Learned estimates of DFT results for possibly hypothetical materials (not simulated directly).

Task: estimate the ML-r2SCAN+rVV10 result for bilayer Ce2TeI2 (remark: this method failed a lab check).
Answer: work of separation 0.21 J/m^2